formula  space group  method  abs. cross section per particle volume (small sphere in water, 700–1350 nm) [μm²/μm³]
HfTiCuRh  P4mm  ML-DFT-r2SCAN  5.53